Predictions of a model fitted to DFT for known or invented materials (not calculations).

ML-DFT-r2SCAN run on Ba3In/HfO2 gate stack (remark: a learned potential made the glass; this method failed a lab check) finished: effective workfunction Φ_eff = 3.22 eV